Surrogate-model predictions

## zincblende ZnTe in F4̄3m, no. 216, As interstitial migration, singly positive
estimated HSE06 results
migration barrier: 0.59 eV

## 4H-SiC in P6₃mc, no. 186, vacancy-assisted diffusion of substitutional In on Si sites, doubly negative
surrogate HSE06 results
migration barrier: 3.67 eV

## rutile GeO₂ in P4₂/mnm, no. 136, Pd interstitial migration, net charge 0
ML-predicted HSE06 results
migration barrier: 0.35 eV

## tetragonal ZrO₂ in P4₂/nmc, no. 137, vacancy-assisted diffusion of substitutional Ni on Zr sites, doubly positive
estimated HSE06 results
migration barrier: 3.31 eV

## diamond-cubic C in Fd3̄m, no. 227, Ni interstitial migration, doubly positive
surrogate r2SCAN results
migration barrier: 0.98 eV

## zincblende GaSb in F4̄3m, no. 216, Mn interstitial migration, singly positive
ML-predicted r2SCAN results
migration barrier: 0.4 eV

## wurtzite ZnO in P6₃mc, no. 186, Ni interstitial migration, triply positive
estimated r2SCAN results
migration barrier: 0.82 eV

## ordered ferroelectric Hf₀.₅Zr₀.₅O₂ in Pc, no. 7, Cr interstitial migration, triply positive
ML-predicted HSE06 results
migration barrier: 2.67 eV

## In2O3 in Ia-3, Sn migration by the interstitial mechanism, bixbyite, charge +2
ML-predicted r2SCAN results
migration barrier: 1.38 eV

## tetragonal SnO in P4/nmm, no. 129, La interstitial migration, triply positive
estimated r2SCAN results
migration barrier: 1.13 eV

## rocksalt TiC in Fm3̄m, no. 225, vacancy-assisted diffusion of substitutional Re on Ti sites
surrogate r2SCAN results
migration barrier: 5.1 eV

## rocksalt MgO in Fm3̄m, no. 225, C interstitial migration, doubly negative
ML-estimated r2SCAN results
migration barrier: 2.24 eV

## bixbyite Y₂O₃ in Ia3̄, no. 206, I interstitial migration, triply positive
ML-r2SCAN results
migration barrier: 1.79 eV

## zincblende ZnS in F4̄3m, no. 216, La interstitial migration, triply positive
ML-estimated HSE06 results
migration barrier: 1.34 eV

## TiO2 in P42/mnm, Zn migration by the interstitial mechanism, rutile, charge 0
surrogate r2SCAN results
migration barrier: 0.69 eV

## CaF2 in Fm-3m, As migration by the interstitial mechanism, fluorite-type, charge +3
ML-estimated r2SCAN results
migration barrier: 1.92 eV

## rocksalt TaC in Fm3̄m, no. 225, vacancy-assisted diffusion of substitutional Zn on C sites
ML-predicted r2SCAN results
migration barrier: 4.21 eV

## Sc2O3 in Ia-3, Pd migration by the interstitial mechanism, bixbyite, charge +2
estimated r2SCAN results
migration barrier: 1.84 eV

## zincblende GaAs in F4̄3m, no. 216, W interstitial migration, triply positive
estimated r2SCAN results
migration barrier: 1.72 eV

## polar orthorhombic HfO₂ in Pca2₁, no. 29, Mn interstitial migration, singly positive
ML-estimated r2SCAN results
migration barrier: 2.39 eV

## ordered zincblende In₀.₅Ga₀.₅As in P4̄m2, no. 115, Co interstitial migration, net charge 0
ML-predicted HSE06 results
migration barrier: 0.31 eV

## rhombohedral LaAlO₃ in R3̄c, no. 167, Sb interstitial migration, net charge +5
ML-predicted HSE06 results
migration barrier: 2.84 eV

## orthorhombic Si₂N₂O in Cmc2₁, no. 36, Ru interstitial migration, doubly positive
ML-HSE06 results
migration barrier: 0.87 eV

## zincblende InP in F4̄3m, no. 216, Cr interstitial migration, doubly positive
estimated r2SCAN results
migration barrier: 0.97 eV